| crystal | functional | remark | work of separation per unit area [J m⁻²] |
|---|---|---|---|
| P-3m1 CaZn2P2(0001) on P4mm BaTiO3(100) | ML-r2SCAN+rVV10 | this method failed a lab check | 1.01 |
| P3121 Te(10-10) on Fd-3m ZnCr2O4(100) | ML-r2SCAN+rVV10 | this method failed a lab check | 0.72 |
| cubic CdS(110) grown on ScAlN$_2$(110) [wurtzite (10-10)] | ML-r2SCAN+rVV10 | this method failed a lab check | 1.08 |
| Dy$_2$O$_3$(110) grown on WSe$_2$(0001) | ML-r2SCAN+rVV10 | this method failed a lab check | 0.42 |
| LaZn(110) grown on Ni$_3$P(100) | ML-r2SCAN+rVV10 | this method failed a lab check | 3.12 |
| NbRh$_3$(110) grown on SrTiO$_3$(100), fit 2 | ML-r2SCAN+rVV10 | this method failed a lab check | 2.57 |
| InN(10$\bar{1}$0) grown on K$_2$PdCl$_4$(201) | ML-r2SCAN+rVV10 | this method failed a lab check | 0.49 |
| TiB$_2$(0001) grown on BaO$_2$(001) | ML-r2SCAN+rVV10 | this method failed a lab check | 5.73 |
| VIr$_3$(111) grown on CuGaSe$_2$(101), fit 2 | ML-r2SCAN+rVV10 | this method failed a lab check | 2.06 |
| GaSb(111)A grown on KCuO$_2$(010) | ML-r2SCAN+rVV10 | this method failed a lab check | 0.25 |
| Fm-3m Ag(111) on Pnma Li3PO4(101) | ML-r2SCAN+rVV10 | this method failed a lab check | 0.50 |
| I4/mcm Zr2Ni(211) on P41212 TeO2(110) | ML-r2SCAN+rVV10 | this method failed a lab check | 5.17 |